Neural-network predictions for real and hypothetical materials:

We ran ML-r2SCAN+rVV10 on amorphous Ba60Sc40 oxide (remark: a learned potential made the glass) and found that its formation energy per atom (E_form) is -3.29 eV atom⁻¹.
When the (130) surface of orthorhombic BaTm2O4 [Cmcm] is calculated with ML-DFT-r2SCAN (remark: 4f levels left out), the ionization energy is 4.09 eV.
When rhombohedral Er3ScIn2O9 [R3] is calculated with ML-r2SCAN+rVV10, the effective mass (holes) is 3.7 m₀.
We ran ML-DFT-r2SCAN on Cs3CrH6 [Fm-3m] and found that its electron band mass is 0.93 m₀.